Estimates, from a fitted model

ML-estimated ε_0:
PbSnV₂O₈, 21.7
tetragonal Bi₀.₅₉Y₀.₄₁VO₄ [I4₁/amd, no. 141], 25.7
CsRb₄H₃S₄O₁₆, 5.7
ScMn₁.₆Zn₀.₄TaO₆, 20.2
Ba₀.₉₅Zn₀.₀₅Te, 11.2
In₄Al₃DyO₁₂, 15.3
KNiN, 9.6
Cs6TaAgSb2O9, 10.3